Machine-learning estimates, not calculations

Calculations on orthorhombic HfTe5(021) deposited on cubic antiperovskite Ca3PN(110) with ML-estimated r²SCAN+rVV10 (remark: this method failed a lab check: work of separation) yield a work per unit area to separate the interface into two free surfaces of 0.8 J m⁻². Calculations on cubic CoAl(110) deposited on orthorhombic YCuS2(001) with ML-estimated r²SCAN+rVV10 (remark: this method failed a lab check: work of separation) yield a work per unit area to separate the interface into two free surfaces of 0.9 J m⁻². With ML-estimated r²SCAN+rVV10, we obtain for tetragonal ZrSiS(001) deposited on orthorhombic Co2Si(100) a work per unit area to separate the interface into two free surfaces of 2.5 J m⁻². With ML-estimated r²SCAN+rVV10, we obtain for cubic RbBr(100) deposited on cubic ZnSe(100) a work per unit area to separate the interface into two free surfaces of 0.3 J m⁻². Calculations on cubic YIr2(111) deposited on D03 LaMg3(111) with ML-estimated r²SCAN+rVV10 yield a work per unit area to separate the interface into two free surfaces of 3.8 J m⁻². With ML-estimated r²SCAN+rVV10, we obtain for tetragonal TaAs(001) deposited on cubic CaO(100) (remark: this method failed a lab check: work of separation) a work per unit area to separate the interface into two free surfaces of 2.8 J m⁻². Calculations on hexagonal ZrB2(10-11) deposited on delafossite PtCoO2(0001) with ML-estimated r²SCAN+rVV10 yield a work per unit area to separate the interface into two free surfaces of 5.7 J m⁻². With ML-estimated r²SCAN+rVV10, we obtain for hexagonal YGa2(0001) deposited on fcc Au(111) a work per unit area to separate the interface into two free surfaces of 2.9 J m⁻².